According to ML-r²SCAN with HSE06 band edges, the Cu_O defect in trigonal CdTiTeO6 (No. 149) (in the growth that favours it most) (remark: further charges may be stable) has a midgap formation energy of 2.00 eV.
At the ML-r²SCAN with HSE06 band edges level, the Fe_O defect in rhombohedral AcAl3(BO3)4 (No. 155) (in the growth that favours it most) (remark: further charges may be stable) shows a midgap formation energy of 3.69 eV.
According to ML-r²SCAN with HSE06 band edges, H vacancy in C6H8ClNO (P21/c) (in the growth that favours it most) (remark: further charges may be stable) has a midgap formation energy of 1.79 eV.
At the ML-r²SCAN+rVV10 with HSE06 band edges level, Pt on In's site in AgIn5Se8 (P-42m) (in the growth that favours it most) (remark: further charges may be stable) shows a midgap formation energy of 1.84 eV.
According to ML-r²SCAN with HSE06 band edges, the F_Se defect in orthorhombic PrLiSe2 (No. 19) (in the growth that favours it most) (remark: further charges may be stable) has a midgap formation energy of 0.28 eV.
According to ML-r²SCAN with HSE06 band edges, the Li_Mg defect in rhombohedral Mg3MoO6 (No. 148) (in the growth that favours it most) (remark: further charges may be stable) has a midgap formation energy of 1.00 eV.
At the ML model of the study of a defect (r²SCAN, against HSE06's band edges) level, the Mg_i defect in cubic calcium metaniobate (No. 200) (remark: further charges may be stable) shows a ΔE_f of the defect at midgap under optimal growth conditions for its formation of -1.91 eV.
At the ML-r²SCAN with HSE06 band edges level, the Ni_Ga defect in orthorhombic Ba2Ga6O11 (No. 58) (in the growth that favours it most) (remark: further charges may be stable) shows a midgap formation energy of 0.67 eV.
According to an ML model of the study of a defect (r²SCAN, against HSE06's band edges), interstitial Cu in Ba6GeO8 (Fm-3m) (remark: further charges may be stable) has a ΔE_f of the defect at midgap under optimal growth conditions for its formation of 0.65 eV.
According to ML-r²SCAN with HSE06 band edges, the Ba_Sb defect in cubic NbRuSb (No. 216) (in the growth that favours it most) (remark: further charges may be stable) has a midgap formation energy of 4.92 eV.
According to an ML model of the study of a defect (r²SCAN, against HSE06's band edges), the Sb_Ti defect in monoclinic bismuth tetratitanate (No. 15) (remark: further charges may be stable) has a ΔE_f of the defect at midgap under optimal growth conditions for its formation of -0.59 eV.
At the ML-r²SCAN with HSE06 band edges level, the H_i defect in orthorhombic Dy2MnO5 (No. 62) (in the growth that favours it most) (remark: further charges may be stable) shows a midgap formation energy of 0.20 eV.
According to ML-r²SCAN with HSE06 band edges, the H_i defect in trigonal SrMg2N2 (No. 164) (in the growth that favours it most) (remark: further charges may be stable) has a midgap formation energy of 0.80 eV.
According to ML-r²SCAN+rVV10 with HSE06 band edges, the B_Bi defect in monoclinic BiB3Te6 (No. 11) (in the growth that favours it most) (remark: further charges may be stable) has a midgap formation energy of 1.56 eV.
According to an ML model of the study of a defect (r²SCAN, against HSE06's band edges), Tm on Ni's site in NiSn64 (R-3m) (remark: further charges may be stable) has a ΔE_f of the defect at midgap under optimal growth conditions for its formation of 1.64 eV.
According to ML-r²SCAN with HSE06 band edges, the Si_Al defect in rhombohedral BaAl2Sb2O7 (No. 155) (in the growth that favours it most) (remark: further charges may be stable) has a midgap formation energy of 0.18 eV.